Values estimated by a neural network for real and hypothetical materials (not first-principles results):

| crystal | theory | remark | ideal work of separation (W_sep) [J m-2] |
|---|---|---|---|
| Au(001) in contact with V-terminated V2AlC(0001) | ML-r²SCAN+rVV10 | this method failed a lab check | 4.33 |
| Ce(111) in contact with W2C(111) | ML-r²SCAN+rVV10 | this method failed a lab check | 3.63 |
| TiN(001) in contact with BeAl2O4(101) | ML-r²SCAN+rVV10 | this method failed a lab check | 1.32 |
| TiN(001) in contact with SnO2(110) | ML-r²SCAN+rVV10 | this method failed a lab check | 1.74 |
| Re(0001) in contact with MoB(110) | ML-r²SCAN+rVV10 | this method failed a lab check | 4.74 |
| Cu(111) in contact with C49-structured TiSi2(111) | ML-r²SCAN+rVV10 | this method failed a lab check | 2.76 |
| Al(001) in contact with TiO2-terminated SrTiO3(001) | ML-r²SCAN+rVV10 | this method failed a lab check | 1.40 |
| Sb(0001) in contact with VN(110) | ML-r²SCAN+rVV10 | this method failed a lab check | 1.16 |